Estimates from a network trained on simulations for possibly hypothetical materials (not simulated directly).

Ce4MgZr2Nb5N in P4/mmm by ML-r²SCAN → formation energy -0.2 eV/atom
Ni3VO5 in P1 by ML-r2SCAN+U+rVV10 → formation energy -1.6 eV/atom
BaY2Te4 in Cmcm by ML-r2SCAN+rVV10 → formation energy -1.8 eV/atom
Mo9O23F8 in P-1 by ML-r2SCAN+U+rVV10 → formation energy -2.1 eV/atom